# Output of a DFT surrogate (not calculations)

ML-DFT-r2SCAN run on bcc columbium, single silicon impurity atom finished: ΔH_sol (elemental solute reference) = -1.1 eV
ML-r2SCAN+rVV10 with HSE06 band edges run on C12H14N10O in P-1, V_H center (remark: further charges may be stable) finished: charge-state transition level (+/0) referenced to the VBM = 1.2 eV
ML-DFT-r2SCAN run on Mg9Si2S8 in R3m finished: E_f = -1.4 eV atom⁻¹
ML-r2SCAN with hybrid band edges run on Ge0.6Zn0.4O1.6/4H-SiC interface (remark: a learned potential made the glass; this method failed a lab check) finished: electron barrier height = -0.6 eV
ML-DFT-HSE06 run on glassy Si0.77Sc0.23O1.885 (remark: a learned potential made the glass) finished: estimated band gap including tail states = 5.7 eV
ML-DFT-HSE06 run on BaSn2Po3 in C2/c, V_Po center (remark: further charges may be stable) finished: charge-state transition level (+/0) referenced to the VBM = 0.4 eV
ML-DFT-r2SCAN run on Al2Zn3Sn4O13 in Pnnm finished: m_e* = 0.6 m_0
ML-DFT-r2SCAN run on CaTa2Ru3 in P-3m1 finished: r2SCAN plasma frequency = 2.9 eV
ML-HSE06+SOC run on Al0.125Ga0.875As/Al0.75Ga0.25As0.625P0.375 on GaAs(001) (remark: this method failed a lab check) finished: VBO (Al0.125Ga0.875As relative to Al0.75Ga0.25As0.625P0.375) = 0.5 eV
ML-r2SCAN with HSE06 band edges run on MgGa2 on 3C-SiC(001) (remark: this method failed a lab check) finished: n-type Schottky barrier = 0.4 eV
ML-r2SCAN+rVV10 run on Pt2Si(112) [I4/mmm]/NaMgF3(010) [Pnma] interface (remark: this method failed a lab check) finished: interface separation energy = 0.5 J/m2
ML-r2SCAN+rVV10 run on PdSe2 monolayer supported on Cu(110) finished: unrelaxed work of adhesion = 1.9 J/m2